Machine-learning estimates, not calculations

{"formula": "cubic lanthanum hexaboride (111)/hcp thallium (0001)", "xc": "ML-predicted r2SCAN+rVV10", "work of separation [J/m²]": 0.85}
{"formula": "hcp erbium (0001)/orthorhombic RuGa₂ (001)", "xc": "ML-predicted r2SCAN+rVV10", "remark": "this method failed a lab check: work of separation", "work of separation [J/m²]": 3.46}
{"formula": "CrB-type tantalum monoboride (111)/rhombohedral AgScO₂ (011̄2)", "xc": "ML-predicted r2SCAN+rVV10", "remark": "this method failed a lab check: work of separation", "work of separation [J/m²]": 2.05}
{"formula": "cubic TaIr₃ (100)/cubic HfW₂ (100)", "xc": "ML-predicted r2SCAN+rVV10", "work of separation [J/m²]": 6.31}
{"formula": "hexagonal La₁₀Si₈O₃ (101̄0)/tetragonal zinc fluoride (101)", "xc": "ML-predicted r2SCAN+rVV10", "remark": "this method failed a lab check: work of separation", "work of separation [J/m²]": 1.39}
{"formula": "film of palladium (001) on B-type pentoxide-type niobium pentoxide (110)", "xc": "ML-predicted r2SCAN+rVV10", "remark": "this method failed a lab check: a work of adhesion's change between two substrates", "work of separation [J/m²]": 1.17}
{"formula": "cubic sodium fluoride (100)/monoclinic Ba₃P₁₄ (010)", "xc": "ML-predicted r2SCAN+rVV10", "work of separation [J/m²]": 0.2}
{"formula": "D03 triiron silicide (110)/tetragonal Ir₃Si (110)", "xc": "ML-predicted r2SCAN+rVV10", "work of separation [J/m²]": 5.1}
{"formula": "cubic Cu₃Au (111)/tetragonal Nb₃B₂ (111)", "xc": "ML-predicted r2SCAN+rVV10", "work of separation [J/m²]": 3.76}
{"formula": "PbFCl-type calcium hydride bromide (001)/cubic barium oxide (100)", "xc": "ML-predicted r2SCAN+rVV10", "work of separation [J/m²]": 0.28}
{"formula": "Ibam Ti6Ge5(110) on P4/mbm Hf3Si2(100)", "xc": "ML-predicted r2SCAN+rVV10", "work of separation [J/m²]": 3.17}
{"formula": "Cmcm Zr3AlN(001) on P4/nmm AgLaOS(001)", "xc": "ML-predicted r2SCAN+rVV10", "remark": "this method failed a lab check: work of separation", "work of separation [J/m²]": 2.41}